Estimated by a model fitted to DFT

Within estimated r2SCAN+rVV10, LaOBr(001) (matlockite structure) with a Zn(0001) overlayer (remark: this method failed a lab check: a work of adhesion's change between two substrates) is found to have a work of separation of 0.27 J/m².
Within estimated r2SCAN+rVV10, hexagonal Hf2S(0001) on fergusonite GdNbO4(110) (remark: this method failed a lab check: work of separation) is found to have a work of separation of 2.15 J/m².
cubic ZrIr3(100) on TiSi2(111) [Fddd] was studied in estimated r2SCAN+rVV10, where its work of separation equals 5.15 J/m².
cubic LaPd3(100) on tetragonal V3B2(201) was studied in estimated r2SCAN+rVV10, where its work of separation equals 3.88 J/m².
Within estimated r2SCAN+rVV10, orthorhombic GeSe(100) on orthorhombic BaSi2O5(100) is found to have a work of separation of 0.38 J/m².
TiSi2(010) [Cmcm] on rhombohedral CaGa2As2(10-14) was studied in estimated r2SCAN+rVV10 (remark: this method failed a lab check: work of separation), where its work of separation equals 1.68 J/m².
Within estimated r2SCAN+rVV10, fcc Cu(110) on rhombohedral Bi(01-12) is found to have a work of separation of 1.72 J/m².
Within estimated r2SCAN+rVV10, cubic YSb(100) on rutile RuO2(110) is found to have a work of separation of 2.34 J/m².